Estimates for ideal, clean interfaces

When the CrB-type TaB (010)/B2 YAg (100) interface is calculated with ML-r2SCAN+rVV10, the W_sep is 3.71 J/m^2. When the cubic TaN (100)/orthorhombic Ba₂ZnAs₂ (010) interface is calculated with ML-r2SCAN+rVV10 (remark: this method failed a lab check: work of separation), the W_sep is 0.86 J/m^2. When the orthorhombic W₂C (101)/zircon-type GdVO₄ (100) interface is calculated with ML-r2SCAN+rVV10 (remark: this method failed a lab check: work of separation), the W_sep is 2.07 J/m^2. We ran ML-r2SCAN+rVV10 on I4/mmm Ba2ZnN2(101) on Pnma LaAsTe(101) and found that its W_sep is 1.17 J/m^2. When the trigonal Ta₂C (0001)/D022 NbGa₃ (001) interface is calculated with ML-r2SCAN+rVV10, the W_sep is 4.8 J/m^2. When Cmcm TiSi2(021) on Pnma Ca2Ge(100) is calculated with ML-r2SCAN+rVV10 (remark: this method failed a lab check: work of separation), the W_sep is 1.28 J/m^2. We ran ML-r2SCAN+rVV10 on the brownmillerite-type Ca₂Al₂O₅ (010)/tetragonal PtS (101) interface and found that its W_sep is 1.36 J/m^2. When the orthorhombic PdF₄ (100)/trigonal HfS₂ (0001) interface is calculated with ML-r2SCAN+rVV10, the W_sep is 0.44 J/m^2. When the CsCl-type HoHg (110)/tetragonal ZrO₂ (100) interface is calculated with ML-r2SCAN+rVV10 (remark: this method failed a lab check: work of separation), the W_sep is 2.34 J/m^2. When the tetragonal ZrS (001)/orthorhombic Rb₂PtS₂ (011) interface is calculated with ML-r2SCAN+rVV10 (remark: this method failed a lab check: work of separation), the W_sep is 0.32 J/m^2. We ran ML-r2SCAN+rVV10 on P4/mmm MnPt(001) on Fm-3m Al(110) and found that its W_sep is 3.64 J/m^2. We ran ML-r2SCAN+rVV10 on the orthorhombic V₃B₄ (112)/cubic MgPd (100) interface and found that its W_sep is 3.27 J/m^2. When the cubic PbTiO₃ (100)/orthorhombic Ba₂PdF₆ (100) interface is calculated with ML-r2SCAN+rVV10, the W_sep is 1.52 J/m^2. We ran ML-r2SCAN+rVV10 on the face-centered cubic Ag (111)/orthorhombic ThS₂ (011) interface (remark: this method failed a lab check: work of separation) and found that its W_sep is 0.95 J/m^2. When Fm-3m PtIn2(111) on R-3m PtCoO2(0001) is calculated with ML-r2SCAN+rVV10, the W_sep is 3.68 J/m^2. When the spinel ZnCr₂O₄ (111)/hexagonal K₃Sb (0001) interface is calculated with ML-r2SCAN+rVV10, the W_sep is 1.42 J/m^2.